Estimates for ideal, clean interfaces

## Fm-3m Cu(110) on R-3c InF3(0001)
estimated r2SCAN+rVV10 results
remark: this method failed a lab check: work of separation
work of separation: 0.86 J/m²

## Fm-3m Cu(111) on R-3m RbTbSe2(10-11)
estimated r2SCAN+rVV10 results
remark: this method failed a lab check: work of separation
work of separation: 0.73 J/m²